Estimated by a model fitted to DFT

Im-3m Nb(100) on Cmcm LaRh(010)
functional: ML-predicted r2SCAN+rVV10
interface separation energy: 2.4 J/m2

BeS (100) [F-43m]/LiNbO2 (0001) [P63/mmc] interface
functional: ML-predicted r2SCAN+rVV10
interface separation energy: 1.5 J/m2

Ti3AlC (100) [Pm-3m]/ZrSi2 (001) [Cmcm] interface
functional: ML-predicted r2SCAN+rVV10
interface separation energy: 3 J/m2

Pm-3m LaZn(100) on C2/m MnPS3(001)
functional: ML-predicted r2SCAN+rVV10
remark: this method failed a lab check: work of separation
interface separation energy: 2.1 J/m2